ML estimates for possibly hypothetical materials (not simulated directly).

| formula | symmetry | system | method | remark | result |
|---|---|---|---|---|---|
| BiSF | No. 129 | vacancy on the S sublattice (V(S)), in the growth that favours it most | ML-r2SCAN with HSE06 band edges | further charges may be stable | defect formation enthalpy with the Fermi energy at midgap -0.20 eV |
| CaYRhGa4Si2 | No. 107 | - | ML-DFT-r2SCAN | - | shear modulus 43.6 GPa |
| Ca4SCl6 | No. 8 | - | ML-r2SCAN+rVV10 | - | enthalpy of formation -2.73 eV per atom |
| cesium copper sulfide (CsCu3S2) | No. 164 | (0001) surface plane, from the bulk band edges | ML-DFT-HSE06 | - | ionization potential 3.39 eV |
| amorphous Si0.38B0.38Ti0.24O1.81 | - | - | ML-DFT-r2SCAN | a learned potential made the glass | static dielectric constant 5.75 |
| C13H15Cl2NSc2 | P-1 | - | ML-r2SCAN+rVV10 | - | m_h 8.7 m_e |
| thallium barium niobium oxide (TlBa2NbO6) | No. 225 | (111) surface plane, from the bulk band edges | ML-DFT-HSE06 | - | ionization potential 5.08 eV |
| YCu2 on a Ga2AsP (001) substrate | - | - | ML-DFT-r2SCAN | - | interfacial energy -0.98 J/m2 |
| VNi3 on an O-terminated diamond (100) substrate | - | - | ML-DFT-r2SCAN | - | interfacial energy -2.44 J/m2 |
| MgRh2O4 (110) (Fd-3m) on top of HfO2 (011) (Pbca), coincidence cell 2 | - | - | ML-r2SCAN+rVV10 | this method failed a lab check | interfacial work of separation 2.70 J/m2 |
| β-Al0.5In0.5GaO3/β-AlIn0.25Ga0.75O3 heterojunction grown on β-Ga2O3(010) | - | - | an ML model of a dielectric-dependent hybrid+SOC | this method failed a lab check | VBO (β-Al0.5In0.5GaO3 − β-AlIn0.25Ga0.75O3) 0.29 eV |
| PbSnO3/KTa0.25Nb0.75O3 heterojunction grown on LaSc0.75In0.25O3(001) | - | - | an ML model of a dielectric-dependent hybrid+SOC | this method failed a lab check | VBO (PbSnO3 − KTa0.25Nb0.75O3) 0.30 eV |
| magnesium zinc oxide (MgZnO2) | No. 166 | Al at the Mg position (Al(Mg)) | ML-r2SCAN with HSE06 band edges | further charges may be stable | ε(+1/0) − E_v 4.45 eV |
| Mg6Nb2SnGe2O16 | No. 82 | temperature: 300 | ML-DFT-r2SCAN | - | Tr(κ_L)/3 of the isotopically pure material at 300 K (BTE, r2SCAN functional) 2.02 W/m·K |
| AsClHg2 | Ama2 | - | ML-HSEsol | - | high-frequency dielectric constant 7.13 |
| Cu6Sn5 (110) (C2/c) on a CuScO2 (10-10) (P63/mmc) substrate | - | - | ML-r2SCAN+rVV10 with HSE06 band edges | this method failed a lab check | n-type Schottky barrier 1.69 eV |
| cesium rubidium titanium fluoride (CsRbTiF6) | No. 149 | - | ML-DFT-r2SCAN | - | high-frequency dielectric constant 2.03 |
| Zn2Ni2As6SeN12 | No. 217 | (100) surface plane | ML-DFT-r2SCAN | - | surface energy per unit area 1.45 J/m2 |
| monolayer Bi2Se3 in contact with Cu (100) | - | - | ML-r2SCAN+rVV10 | - | unrelaxed work of separation W_sep 1.52 J/m2 |
| monolayer MoSe2 in contact with ZrSiTe | - | - | ML-r2SCAN+rVV10 with HSE06 band edges | this method failed a lab check | n-type Schottky barrier 1.16 eV |
| TiZn2CdNi4Ag3 | F-43m | - | ML-DFT-r2SCAN | - | estimated E_g 0.00 eV |
| zirconium titanium nitride (ZrTiN2) | No. 123 | (001) surface plane | ML-DFT-r2SCAN | - | ΔE_CO* (r2SCAN) -0.96 eV |
| monolayer GeS in contact with PdBi2 | - | - | ML-r2SCAN+rVV10 with HSE06 band edges | this method failed a lab check | n-type Schottky barrier 0.83 eV |
| Ce4Si6HgPd6Pt | No. 59 | - | ML-DFT-r2SCAN | - | enthalpy of formation -0.91 eV per atom |
| intermetallic Mo7Al2 | No. 59 | - | ML-DFT-r2SCAN | - | estimated E_g 0.00 eV |
| Ag alloyed with Mg (T = 800 K) | - | - | ML-DFT-r2SCAN | - | grain-boundary segregation free energy ΔG_seg -0.13 eV |
| amorphous Al13S65Se22 | - | - | ML-r2SCAN+D3 | a learned potential made the glass | formation energy E_f -0.21 eV per atom |
| Pt (111) on a Co-terminated FeSi-type CoSi (111) substrate | - | - | ML-r2SCAN+rVV10 | this method failed a lab check | interfacial work of separation 3.95 J/m2 |
| CGeTe3 | No. 148 | neutral vacancy on the Te sublattice (V(Te)), Te-rich | ML-r2SCAN+D4 | - | formation energy 1.04 eV |
| amorphous Te75Ti11Nb9Ta5 oxide | - | - | ML-DFT-r2SCAN | a learned potential made the glass | static dielectric constant 24.7 |
| Mo2SeZn3 | No. 166 | - | ML-DFT-r2SCAN | - | bulk elastic modulus 150 GPa |